Estimates for ideal, clean interfaces

Formula, Functional, Remark, Work of separation [J/m²]
P42/mnm MoO2(100)/P4/mbm Hf3Si2(100) interface, surrogate r2SCAN+rVV10, -, 2.9
P6/mmm BaAg5(0001)/P63/mmc GaSe(0001) interface, surrogate r2SCAN+rVV10, this method failed a lab check: work of separation, 0.6
Pmc21 AlGaN2(100) [wurtzite (11-20)]/R-3c LaAlO3(10-14) interface, surrogate r2SCAN+rVV10, -, 2.2
Pm-3m FeNi3(100)/Fd-3m MgAl2O4(100) interface, surrogate r2SCAN+rVV10, this method failed a lab check: work of separation, 2
P3121 IrGe4(10-11)/P42/mnm MgF2(100) interface, surrogate r2SCAN+rVV10, this method failed a lab check: work of separation, 0.3
Fm-3m SrO(100)/P4/nmm BiOI(001) interface, surrogate r2SCAN+rVV10, -, 0.3
Fm-3m CoSi2(110)/Immm Sr2PdO3(001) interface, surrogate r2SCAN+rVV10, this method failed a lab check: work of separation, 0.8
Pm-3m LaMg(111)/Cmcm CaSO4(001) interface, surrogate r2SCAN+rVV10, this method failed a lab check: work of separation, 0.6
Fm-3m Co(100) on P21/m TiS3(10-1), surrogate r2SCAN+rVV10, this method failed a lab check: work of separation, 2.4
Fm-3m Au(110)/Pm-3m Ti3InN(100) interface, surrogate r2SCAN+rVV10, -, 3.1
I4/mmm In(001) on P63/mmc BaAgP(0001), surrogate r2SCAN+rVV10, this method failed a lab check: work of separation, 0.9
TiAl(101)/MgTiO3(10−14) interface, surrogate r2SCAN+rVV10, this method failed a lab check: a work of adhesion's change between two substrates, 1.7
La(001)/RuB2(110) interface, surrogate r2SCAN+rVV10, "this method has passed no lab check, and failed one on pairs that react", 2.8
Pm-3m ScPd3(110)/P42/mnm IrO2(100) interface, surrogate r2SCAN+rVV10, -, 3.4
P63/mmc Hf(10-10) on I41/a CaZnF4(101), surrogate r2SCAN+rVV10, this method failed a lab check: work of separation, 3.2
P63/mmc Ti3Al(10-10)/P63/mmc BaNiO3(10-10) interface, surrogate r2SCAN+rVV10, this method failed a lab check: work of separation, 5.3
R-3m Y2C(0001)/Pm-3m TiTc(100) interface, surrogate r2SCAN+rVV10, -, 3.2
I4/mmm Y2BiO2(001)/P21/c NdS2(010) interface, surrogate r2SCAN+rVV10, this method failed a lab check: work of separation, 2.4
P-3m1 Ta2C(0001) on I41/amd NbBO4(100), surrogate r2SCAN+rVV10, this method failed a lab check: work of separation, 2.8
P63/mmc Re(10-10)/Fm-3m HfC(100) interface, surrogate r2SCAN+rVV10, -, 3.6
Cu(001)/Sr-ended SrZrO3(101) interface, surrogate r2SCAN+rVV10, this method failed a lab check: a work of adhesion's change between two substrates, 1
P-43m Cu3TaSe4(110)/C2/c BiO2(100) interface, surrogate r2SCAN+rVV10, -, 0.8
Fm-3m VN(100)/Cmc21 MoP2(111) interface, surrogate r2SCAN+rVV10, -, 1.7
Fm-3m Rh(110)/P6/mmm HfB2(11-20) interface, surrogate r2SCAN+rVV10, -, 5.1
F-43m TiCoSb(110)/Fm-3m TbN(100) interface, surrogate r2SCAN+rVV10, -, 1.8
P-3m1 CaMg2As2(10-11)/Pmc21 AlInN2(110) [wurtzite (10-10)] interface, surrogate r2SCAN+rVV10, -, 1.4
Fd-3m Si(110)/P-4m2 InGaP2(001) [zincblende (100)] interface, surrogate r2SCAN+rVV10, -, 1.8
Fm-3m YH2(110)/Cmce Bi2TeO6(010) interface, surrogate r2SCAN+rVV10, this method failed a lab check: work of separation, 3.5
P4/mbm Ta3B2(111)/P63/mmc Zr(0001) interface, surrogate r2SCAN+rVV10, -, 4.5
Fm-3m Ir(111) on P63/mmc Nb2AlC(0001), surrogate r2SCAN+rVV10, -, 6.3
P-43m Cu3NbSe4(100)/P4/nmm NdSF(001) interface, surrogate r2SCAN+rVV10, -, 0.8
I4/mmm Gd2BiO2(101)/Pm-3m SmRh(110) interface, surrogate r2SCAN+rVV10, -, 1.6